# Learned estimates of DFT results for known or invented materials (not simulated directly)

- Pd2B(110) [Pnnm]/Sr4P2O(001) [I4/mmm]: ML-r2SCAN+rVV10 with HSE06 band edges (remark: this method failed a lab check) Ec − EF at the interface 0.87 eV